At the ML-r2SCAN level, tetragonal CoGaAu [I4₁/acd] shows a magnetization of 0.009 T. At the ML-r2SCAN level, Ca8MgMnAl [Immm] shows an imaginary part of the interband dielectric function at 0.5 eV of 71.